Task: estimate the ML-DFT (r2SCAN) result for amorphous Co27Fe50B12Hf11 (remark: a learned potential made the glass).
Answer: ΔE_f -0.01 eV per atom

Q: What does ML-r2SCAN+rVV10 give for amorphous As10Ge81Te9 (remark: a learned potential made the glass)?
A: The ΔE_f is 0.17 eV per atom.

Task: estimate the ML-DFT (r2SCAN) result for Co₇₂B₁₅Al₇W₆ glass (remark: a learned potential made the glass).
Answer: ΔE_f 0.04 eV per atom

Task: estimate the ML-r2SCAN+rVV10 result for amorphous Zr₀.₆₇Hf₀.₂₂La₀.₁₁O₁.₂₅₁N₀.₄₆₃ (remark: a learned potential made the glass).
Answer: ΔE_f -3.12 eV per atom

Q: What does ML-r2SCAN+rVV10 give for amorphous Cu44Si35Al21 oxide (remark: a learned potential made the glass)?
A: The ΔE_f is -2.42 eV per atom.

Q: What does ML-r2SCAN+rVV10 give for amorphous C₅₂B₂₉Si₁₉ (2.051 g/cc) (remark: a learned potential made the glass)?
A: The ΔE_f is 0.40 eV per atom.

Q: What does ML-r2SCAN+rVV10 give for amorphous Zr72Hf18Si10 oxide (remark: a learned potential made the glass)?
A: The ΔE_f is -3.61 eV per atom.

Q: What does ML-r2SCAN+rVV10 give for amorphous 63Ta₂O₅–37Bi₂O₃ (mol%) (remark: a learned potential made the glass)?
A: The ΔE_f is -2.55 eV per atom.